Surrogate-model predictions

CuPd(110) on top of Ga2O3(11−20) (corundum structure) by estimated r2SCAN+rVV10 (remark: this method failed a lab check: a work of adhesion's change between two substrates) → work of separation 1.38 J/m²
Td-WTe2(001) on AuCu3-type TmIn3(110) by estimated r2SCAN+rVV10 → work of separation 0.82 J/m²
I4/mmm ZrH2(112) on Ia-3 Mg3P2(110) by estimated r2SCAN+rVV10 (remark: this method failed a lab check: work of separation) → work of separation 1.53 J/m²
cubic LuS(100) on hexagonal Nb5N6(10-10) by estimated r2SCAN+rVV10 → work of separation 3.48 J/m²
I41md NbAs(001) on P42/mnm ZnSb2O6(100) by estimated r2SCAN+rVV10 (remark: this method failed a lab check: work of separation) → work of separation 4.31 J/m²
P63/mmc Sr(10-11) on Fm-3m MgO(100) by estimated r2SCAN+rVV10 (remark: this method failed a lab check: work of separation) → work of separation 0.26 J/m²
P63/mmc C(0001) on I4/mcm SrS2(100) by estimated r2SCAN+rVV10 (remark: this method failed a lab check: work of separation) → work of separation 0.27 J/m²
monoclinic Ni5Ge3(100) on orthorhombic YCuS2(100) by estimated r2SCAN+rVV10 (remark: this method failed a lab check: work of separation) → work of separation 1.27 J/m²
Ca(001) on top of NiGe(011) (MnP structure) by estimated r2SCAN+rVV10 (remark: this method has passed no lab check, and failed one on pairs that react) → work of separation 2.26 J/m²
kesterite Cu2ZnGeTe4(001) on orthorhombic OsP2(101) by estimated r2SCAN+rVV10 → work of separation 1.52 J/m²
cubic LaRu2(111) on orthorhombic GdAlO3(110) by estimated r2SCAN+rVV10 (remark: this method failed a lab check: work of separation) → work of separation 2.15 J/m²
orthorhombic Mo2C(101) on hexagonal Ti2InN(10-10) by estimated r2SCAN+rVV10 → work of separation 2.52 J/m²
cubic LaNi2(100) on cubic HfW2(100) by estimated r2SCAN+rVV10 → work of separation 4.53 J/m²
bcc Ta(110) on rhombohedral CsICl2(10-11) by estimated r2SCAN+rVV10 (remark: this method failed a lab check: work of separation) → work of separation 2.32 J/m²
C2/m Al2O3(100) on I-42d MgGeP2(001) by estimated r2SCAN+rVV10 → work of separation 0.49 J/m²
TiSi2(010) [Cmcm] on orthorhombic SrGd2O4(001) by estimated r2SCAN+rVV10 (remark: this method failed a lab check: work of separation) → work of separation 2.22 J/m²